Values estimated by a neural network for materials that may not exist (not first-principles results)

[ML-DFT (r2SCAN)] Sc11InGa9Ag3 (space group Cmmm): magnetic moment per atom = 0.001 μB per atom
[ML-hybrid DFT (HSE06)] La2Ga4Te2O15 (space group P3): magnetic moment per atom = 0.000 μB per atom
[ML-r²SCAN+rVV10] FrCsBiF7 (space group P-3): magnetic moment per atom = 0.000 μB per atom
[ML-DFT (r2SCAN)] CoBe2F6 (space group No. 225): magnetic moment per atom = 0.002 μB per atom
[ML-DFT (r2SCAN)] ZnMn3MgO8 (space group No. 11): magnetic moment per atom = 0.256 μB per atom
[ML-DFT (r2SCAN)] InPO4 (space group No. 82): magnetic moment per atom = 0.000 μB per atom
[ML-DFT (r2SCAN)] Mn2IrPd2 (space group Cmmm): magnetic moment per atom = 0.000 μB per atom
[ML-r²SCAN+rVV10] Si2Te (space group No. 164): magnetic moment per atom = 0.000 μB per atom
[ML-r²SCAN+U+rVV10] CoMnI4 (space group I-4): magnetic moment per atom = 0.001 μB per atom
[ML-r²SCAN+rVV10] AgPb3Ge6 (space group P63/mcm): magnetic moment per atom = 0.000 μB per atom
[ML-DFT (r2SCAN)] Tb3GdBe2O8 (space group P-1) (remark: 4f moments left out): magnetic moment per atom = 0.001 μB per atom
[ML-r²SCAN+rVV10] C6H12N2O8S2 (space group P-1): magnetic moment per atom = 0.000 μB per atom